Calculated results with some random noise added

crystal & symmetry & case & theory & remark & result \\
\hline
rutile SnO2 & P42/mnm & Ga on Sn's site next to a vacancy of O & approximate DFT-HSE06 & at or just beyond a band edge in HSE06 & (+/0) donor level above the valence band 2.8 eV \\
diamond (carbon) & - & substitutional Si dopant neighboring a substitutional B dopant & approximate DFT-HSE06 & - & (0/-) acceptor level above the valence band 1.45 eV \\
monoclinic HfO2 & P21/c & Lu on Hf's site next to Y on Hf's site & approximate DFT-HSE06 & the host may rearrange around Lu_Hf–Y_Hf(+2); the host may rearrange around Lu_Hf–Y_Hf(+1) & (2+/+) double donor level above the valence band -0.27 eV \\
zincite (zinc oxide) & - & N on the O site neighboring Cl on the O site & approximate DFT-HSE06 & - & (+/0) donor level above the valence band 1.13 eV \\
HZO & Pc & Y on the Hf site neighboring La on the Hf site, atomically ordered alloy & approximate DFT-HSE06 & - & (0/2-) transition level above the valence band 0.77 eV \\
wurtzite GaN & P63mc & Sc on Ga's site next to a vacancy of Ga & approximate DFT-HSE06 & Sc_Ga–v_Ga can rearrange into a lower defect & (-/2-) double acceptor level above the valence band 2.64 eV \\